Estimates, from a fitted model

Using DyCu2B2? Its ML-estimated lattice thermal conductivity is 9.0 W/(m K).